Crystal  Method  Remark  Schottky barrier to the conduction band [eV]
P6/mmm TaB2(10-11) on P3121 BaZnO2(0001)  ML-r2SCAN+rVV10 with HSE06 band edges  this method failed a lab check  1.2
HoRh(110) [Pm$\bar{3}$m]/BaCO$_{3}$(101) [Pnma] interface  ML-r2SCAN+rVV10 with HSE06 band edges  this method failed a lab check; 4f levels left out  1.5
Zr$_{2}$Si(101) [I4/mcm]/SrCuAs(10$\bar{1}$2) [P6$_{3}$/mmc] interface  ML-r2SCAN+rVV10 with HSE06 band edges  this method failed a lab check  0.5
Fm-3m TiC(100) on Im-3 IrSb3(110)  ML-r2SCAN+rVV10 with HSE06 band edges  this method failed a lab check  0.6